Surrogate-model predictions

With estimated r2SCAN+rVV10, we obtain for I4/mmm NbPd3(112) on Immm Na2PtO2(011) (remark: this method failed a lab check: work of separation) a work of separation of 0.96 J/m².
With estimated r2SCAN+rVV10, we obtain for F-43m CdTe(110) on F-43m CdS(110) a work of separation of 0.3 J/m².
With estimated r2SCAN+rVV10, we obtain for cubic Ag(100) deposited on orthorhombic BaPdS2(010) (remark: this method failed a lab check: work of separation) a work of separation of 0.86 J/m².
Calculations on P-62m TaN(10-11) on Fd-3m ScNi2(100) with estimated r2SCAN+rVV10 yield a work of separation of 3.3 J/m².
Calculations on Fm-3m Ag(111) on Fm-3m NbN(100) with estimated r2SCAN+rVV10 yield a work of separation of 1.48 J/m².
Calculations on hexagonal Ti(0001) deposited on cubic RuTe2(111) with estimated r2SCAN+rVV10 (remark: this method failed a lab check: work of separation) yield a work of separation of 3.36 J/m².
With estimated r2SCAN+rVV10, we obtain for cubic NbN(100) deposited on hexagonal Cd(0001) a work of separation of 1.01 J/m².
Calculations on the interface between Ni(001) and Sr2TiO4(001) with estimated r2SCAN+rVV10 (remark: this method failed a lab check: a work of adhesion's change between two substrates) yield a work of separation of 1.19 J/m².
Calculations on hexagonal ZrTe(10-10) deposited on trigonal Ho2O2Se(01-11) with estimated r2SCAN+rVV10 (remark: this method failed a lab check: work of separation) yield a work of separation of 0.42 J/m².
With estimated r2SCAN+rVV10, we obtain for hexagonal Nb2AlC(0001) deposited on hexagonal Ho(10-11) a work of separation of 3.38 J/m².
With estimated r2SCAN+rVV10, we obtain for P4/nmm Ta2Se(001) on P63/mmc Lu(10-11) a work of separation of 1.84 J/m².
Calculations on I4/mcm KInTe2(110) on Immm CsS(011) with estimated r2SCAN+rVV10 yield a work of separation of 0.25 J/m².
With estimated r2SCAN+rVV10, we obtain for trigonal PbSb2O6(11-20) deposited on hexagonal MoS2(0001) a work of separation of 0.31 J/m².
Calculations on Al(001) on Li2O(111) (antifluorite structure) with estimated r2SCAN+rVV10 (remark: this method failed a lab check: a work of adhesion's change between two substrates) yield a work of separation of 0.45 J/m².
Calculations on orthorhombic TiSi(210) deposited on hexagonal WN(0001) with estimated r2SCAN+rVV10 yield a work of separation of 4.82 J/m².
With estimated r2SCAN+rVV10, we obtain for cubic GaAs(110) deposited on cubic Ag2O(110) a work of separation of 1.6 J/m².
Calculations on orthorhombic NiB(111) deposited on cubic CoAl(110) with estimated r2SCAN+rVV10 yield a work of separation of 4.06 J/m².
With estimated r2SCAN+rVV10, we obtain for orthorhombic ZrSi2(001) deposited on orthorhombic HfGe2(010) a work of separation of 2.59 J/m².
Calculations on the interface between Zr(0001) and diamond-structured C(111) with estimated r2SCAN+rVV10 (remark: this method failed its lab check) yield a work of separation of 2.96 J/m².
Calculations on Tl(0001) on Al2O3(01−12) (corundum structure) with estimated r2SCAN+rVV10 (remark: this method failed a lab check: a work of adhesion's change between two substrates) yield a work of separation of 0.5 J/m².
Calculations on P6422 TaSi2(0001) on P63/mmc C(0001) with estimated r2SCAN+rVV10 yield a work of separation of 0.44 J/m².
With estimated r2SCAN+rVV10, we obtain for hexagonal NbAu2(10-10) deposited on cubic Cs(100) a work of separation of 1.41 J/m².
Calculations on the interface between Pt3Sn(111) and Al-terminated Ti3AlC2(0001) with estimated r2SCAN+rVV10 (remark: this method has passed no lab check, and failed one on pairs that react) yield a work of separation of 3.75 J/m².
With estimated r2SCAN+rVV10, we obtain for cubic PbS(100) deposited on hexagonal Na3P(0001) a work of separation of 0.69 J/m².